Surrogate-model predictions

Q: What does ML-estimated r2SCAN+rVV10 give for the LaMg₃(110)/CoSi₂(110) interface?
A: The ideal work of separation (W_sep) is 3.1 J m⁻².

Task: estimate the ML-estimated r2SCAN+rVV10 result for the Hf₂S(101̄2)/Nb₄O₅(100) interface.
Answer: ideal work of separation (W_sep) 3.52 J m⁻²

Task: estimate the ML-estimated r2SCAN+rVV10 result for Na(110) on TiO2(101) (anatase structure) (remark: this method failed a lab check: a work of adhesion's change between two substrates).
Answer: separation work 1.13 J m⁻²

Task: estimate the ML-estimated r2SCAN+rVV10 result for the Ru(0001)/Si(100) interface (remark: this method failed a lab check: work of separation).
Answer: ideal work of separation (W_sep) 3.64 J m⁻²

Q: What does ML-estimated r2SCAN+rVV10 give for the Be(101̄1)/LaRh₂(100) interface?
A: The ideal work of separation (W_sep) is 3.47 J m⁻².

Task: estimate the ML-estimated r2SCAN+rVV10 result for the ZnPdF₆(011̄2)/Si₂N₂O(110) interface.
Answer: ideal work of separation (W_sep) 2.04 J m⁻²

Task: estimate the ML-estimated r2SCAN+rVV10 result for the MgB₂(101̄0)/Ag₂SiO₃(001) interface (remark: this method failed a lab check: work of separation).
Answer: ideal work of separation (W_sep) 2.57 J m⁻²

Task: estimate the ML-estimated r2SCAN+rVV10 result for P63/mmc BaAgP(0001) on F-43m AlSb(111)A.
Answer: ideal work of separation (W_sep) 0.75 J m⁻²